Calculated results with some random noise added

HfZrO4 (space group Pc), Al on Hf's site next to Y on Hf's site, an ordered alloy / approximate HSE06 (remark: the host may rearrange around Al_Hf–Y_Hf(0)) / binding energy in the neutral charge state 1.54 eV
monoclinic ZrO2 (space group P21/c), 1NN complex of a single Si atom replacing Zr with the C_O substitutional defect / approximate HSE06 / binding energy (positive if they attract) (C_O(+3) + Si_Zr(0) → C_O–Si_Zr(+3)) 2.63 eV
corundum (Al2O3), F_O-H_i complex / approximate HSE06 / ε(0/-2) measured down from the conduction band edge 0.3 eV
monoclinic HfO2, 1NN complex of the Sr-on-Hf substitution with an empty O lattice site / approximate HSE06 (remark: the host may rearrange around Sr_Hf–v_O(+2); a lower state of Sr_Hf–v_O(+2) may be missing) / +2/0 ionization level above the VBM 1.46 eV
4H-SiC, interstitial H atom and one Cl atom in place of a host C atom on neighbouring sites / approximate HSE06 (remark: Cl_C–H_i(+4) may not be converged) / pair binding energy for a Fermi level at the valence band's top -1.13 eV
wurtzite AlN, nitrogen interstitial beside a germanium atom occupying an aluminum site / approximate HSE06 / binding energy with pair and constituents neutral 3.03 eV